These calculated values have been blurred a little, so none is exact.

If you need the (1-/2-) CTL above the VBM for C on Al's site next to Zn on Al's site in alpha-Al2O3 (R-3c), approximate PBE0 gives 5.7 eV.
With exchange and correlation described by approximate DFT (r2SCAN), the substitutional impurity energy in the second atomic plane of silicon, referenced to the principal interface site for the Ge/Si(110) heterojunction with Sn on an interfacial Ge or Si site (1.59 x 10^14 cm^-2) is about 0.03 eV.
The short answer is that the approximate r2SCAN+rVV10 with HSE06 band edges band offset VBM(bottom layer) − VBM(top layer) for the MoS₂/W₀.₂₅Mo₀.₇₅Se₂ vdW heterojunction (remark: this method failed a lab check: barrier for holes) is 0.50 eV.
Next is vacancy-assisted diffusion of substitutional Ti on Rh sites in fcc metallic rhodium, where approximate DFT (r2SCAN) puts the single-vacancy formation energy at about 1.9 eV.
Note on vacancy-assisted diffusion of substitutional Cr on Ni sites in fcc nickel: binding energy between a solute atom and a vacancy (positive if favourable) with approximate DFT (r2SCAN) is about 0.0 eV.
For reference, the approximate hybrid DFT (HSE06) metastable (2+/1+) CTL above the VBM for S on the P site adjacent to S on the P site (S(P)–S(P)) in zinc-blende gallium(III) phosphide is 1.95 eV.
In this work, the segregation energy with respect to a bulk site for substitutional Ga on Si site 5 (6 Ti and 3 Si neighbors) in the film of the amorphous Ti₀.₅₀Si₀.₅₀/Si contact (sample 2) at the approximate HSE06 + SOC level is -0.8 eV.
Going by approximate hybrid DFT (HSE06), the binding energy of the complex (Fermi level at the valence band maximum, energy cost of separating the pair) for a Zn vacancy adjacent to Sn on the Ga site (V(Zn)–Sn(Ga)) in InGaZnO₄ (IGZO) (P2/m, ordered arrangement of the alloy atoms) (remark: the host may rearrange around Sn_Ga–v_Zn(+2); a lower state of Sn_Ga–v_Zn(+2) may be missing; the host may rearrange around v_Zn(+1); a lower state of v_Zn(+1) may be missing) should be 0.2 eV.
Applied to the PbO/CH vdW heterojunction (remark: this method failed a lab check: barrier for holes), approximate r2SCAN+rVV10 with HSE06 band edges gives the band offset VBM(bottom layer) − VBM(top layer) as about 0.21 eV.
Applied to Sb for Si in plane 1 (site 2, with 3 Ti and 4 Si as neighbours) at a contact of amorphous Ti0.62Si0.38 on Si, sample 2, approximate r2SCAN (VASP, relaxed) gives the segregation energy with respect to a bulk site as -1.0 eV.
If approximate r2SCAN+rVV10 with HSE06 band edges is used for Hf₅Ge₃ (101̄1) [P6₃/mcm]/BaCu₂S₂ (001) [Pnma] (remark: this method failed a lab check: a barrier's change between two metals on one substrate), the resulting E_c − E_F at the interface is 1.65 eV.
